Surrogate-model predictions for possibly hypothetical materials

With ML-r²SCAN, we obtain for WIr in contact with Si(110) an interface energy of 0.06 J/m².

Calculations on Mo3P in contact with diamond(110) with ML-r²SCAN yield an interface energy of 3.89 J/m².

With ML-r²SCAN, we obtain for MgGa2 on In2AsP(110) an interface energy of 0.34 J/m².

With ML-r²SCAN, we obtain for PdSn4 in contact with c-BN(001) an interface energy of 4.60 J/m².

With ML-r²SCAN, we obtain for Y5Si3 in contact with BAs(001) an interface energy of -0.39 J/m².

Calculations on OsB2 on GaN(000-1) with ML-r²SCAN yield an interface energy of 2.10 J/m².

With ML-r²SCAN, we obtain for WIr3 in contact with ZnTe(001) an interface energy of 1.68 J/m².

Calculations on Hf in contact with AlGaN2(10-10) with ML-r²SCAN yield an interface energy of -2.17 J/m².

Calculations on CaGe in contact with 3C-SiC(001) with ML-r²SCAN yield an interface energy of 1.68 J/m².

With ML-r²SCAN, we obtain for CoSn2 on Si(001) an interface energy of 0.68 J/m².

With ML-r²SCAN, we obtain for IrSn2 in contact with c-BN(001) an interface energy of 4.89 J/m².

Calculations on YPd3 in contact with ZnO(000-1) with ML-r²SCAN yield an interface energy of -0.69 J/m².